Ir(111)/Hf-terminated SrHfO3(010) (orthorhombic perovskite structure) interface; ML-r2SCAN+rVV10 (remark: this method failed a lab check); interface separation energy: 1.6 J m⁻²
K(110)/MoSi2(110) (molybdenum disilicide structure) interface; ML-r2SCAN+rVV10 (remark: this method failed a lab check); interface separation energy: 0.9 J m⁻²
W host with Ba solute at T = 750 K; ML-DFT-r2SCAN; Gibbs energy of GB segregation: -3.1 eV
lanthanum iridium silicide LaIrSi3 (I4mm), (110) face; ML-DFT-r2SCAN; vacuum work function: 4.0 eV
barium chromium oxide Ba2CrO4 (P2_1/c), at 300 K; ML-r2SCAN+U; κ_lat without phonon-isotope scattering: 1.0 W/m-K
zirconium nickel silicide Zr5Ni3Si (P-31m); ML-DFT-r2SCAN (remark: without LO-TO splitting); highest phonon wavenumber at q = 0 (without LO–TO splitting): 301 cm⁻¹
1L TiS3/Ni(111) interface; ML-r2SCAN+rVV10; Wad (unrelaxed): 2.3 J m⁻²
Ni5Ga3 on 4H-SiC(000-1); ML-r2SCAN with HSE06 band edges (remark: this method failed a lab check); electron Schottky barrier: 1.2 eV
terbium lanthanum oxide Tb3LaO6 (Cmc2_1); ML-DFT-r2SCAN; effective mass of electrons: 1.4 mₑ
Y3Ir (Pnma), (011) surface; ML-DFT-r2SCAN; vacuum work function: 3.0 eV
Sr3(PS4)(PO4) (P-1), at 300 K; ML-DFT-r2SCAN; κ_lat without phonon-isotope scattering: 0.8 W/m-K
hafnium tantalum carbide HfTaC2 (R-3m), (0001) face; ML-r2SCAN+rVV10; vacuum work function: 3.5 eV
K3AlF6 (P21/c), (001) surface, from the bulk band edges; ML-DFT-HSE06; IP: 8.0 eV
amorphous N0.7Y0.3O2.2 on InGaAs2; ML-r2SCAN with hybrid band edges (remark: a learned potential made the glass; this method failed a lab check); conduction band offset of N0.7Y0.3O2.2 with respect to InGaAs2: 2.9 eV
amorphous Sr59Si31Sc7Al3 oxide; ML-DFT-r2SCAN (remark: a learned potential made the glass); predicted bandgap energy with band tails included: 3.9 eV
Cs3Rb3Gd2V4O16 (P-3m1); ML-DFT-HSE06; predicted energy gap: 4.9 eV
strontium iridium nitride Sr2IrN (I-42d), paired Ir-on-Sr and Sr-on-Ir antisites, charge: 0; ML-DFT-r2SCAN; defect formation energy E_form of a closely spaced antisite pair: 5.1 eV
hexagonal GaN(10-10) with an AlSb(110) overlayer; ML-r2SCAN+rVV10 with HSE06 band edges; valence band offset of AlSb with respect to GaN: 1.8 eV
Mg7Ga14AgAu12 (P4/mmm); ML-DFT-r2SCAN; formation energy from the elements: -0.3 eV/atom
intermetallic Mg4TaPt5 (P4/mmm); ML-DFT-r2SCAN; plasma energy: 5.7 eV
YPtAsO6 (P2_12_12_1), paired Y-on-O and O-on-Y antisites, charge: 0; ML-DFT-r2SCAN; defect formation energy E_form of a closely spaced antisite pair: 9.3 eV
TlSc3(BO3)4 (R32); ML-r2SCAN+rVV10; effective mass (holes): 4 mₑ
a-Al2O3/NbMo interface; ML-DFT-r2SCAN (remark: a learned potential made the glass; this method failed a lab check); effective work function: 3.9 eV
CaLa3Ta2 (Pmc21); ML-DFT-r2SCAN; plasma energy: 2.1 eV